Estimated by a model fitted to DFT

Q: What does ML-predicted r2SCAN+rVV10 give for Pm-3m MgPd(111) on Fm-3m CeO2(111) (remark: this method failed a lab check: work of separation)?
A: The work of separation is 1.42 J/m².

Task: estimate the ML-predicted r2SCAN+rVV10 result for a film of LaCd(111) on CuAl2(110).
Answer: work of separation 2.3 J/m²

Q: What does ML-predicted r2SCAN+rVV10 give for a film of LaCuO3(11-20) on ZrB12(100)?
A: The work of separation is 3.75 J/m².

Task: estimate the ML-predicted r2SCAN+rVV10 result for NiAl(110) on Si3N4(0001) (β-silicon nitride structure) (remark: this method failed its lab check).
Answer: work of separation 2.11 J/m²

Q: What does ML-predicted r2SCAN+rVV10 give for P-6m2 WC(11-20) on Pnma NiSi(011)?
A: The work of separation is 4.35 J/m².

Q: What does ML-predicted r2SCAN+rVV10 give for a film of Ti6Ge5(110) on hexagonal GaN(10-10) (remark: this method failed a lab check: work of separation)?
A: The work of separation is 2.19 J/m².

Q: What does ML-predicted r2SCAN+rVV10 give for a film of ZrPtGe(100) on ZrW2(110)?
A: The work of separation is 4.2 J/m².

Task: estimate the ML-predicted r2SCAN+rVV10 result for Pm-3m Ba3SnO(110) on Pm-3m VTc(110).
Answer: work of separation 1.27 J/m²

Task: estimate the ML-predicted r2SCAN+rVV10 result for Fm-3m DyH2(111) on Pm-3n Cr3Si(111).
Answer: work of separation 3.1 J/m²

Task: estimate the ML-predicted r2SCAN+rVV10 result for the Pb(111)/rock salt-type LiCl(110) interface (remark: this method failed a lab check: a work of adhesion's change between two substrates).
Answer: work of separation 0.27 J/m²

Task: estimate the ML-predicted r2SCAN+rVV10 result for a film of AuSn4(110) on AgCd2GaS4(100) (remark: this method failed a lab check: work of separation).
Answer: work of separation 0.79 J/m²

Q: What does ML-predicted r2SCAN+rVV10 give for Zr(0001) on AlPO4(10−12) (berlinite structure) (remark: this method failed a lab check: a work of adhesion's change between two substrates)?
A: The work of separation is 1.89 J/m².

Q: What does ML-predicted r2SCAN+rVV10 give for a film of AgAlTe2(103) on hexagonal MoS2(0001)?
A: The work of separation is 0.22 J/m².

Q: What does ML-predicted r2SCAN+rVV10 give for a film of SrGa4(101) on TiN(100)?
A: The work of separation is 1.13 J/m².

Q: What does ML-predicted r2SCAN+rVV10 give for a film of YbSi2(10-11) on TiN(100)?
A: The work of separation is 1.16 J/m².

Q: What does ML-predicted r2SCAN+rVV10 give for Pm-3m NbIr3(111) on P6/mmm ZrB2(0001)?
A: The work of separation is 6.06 J/m².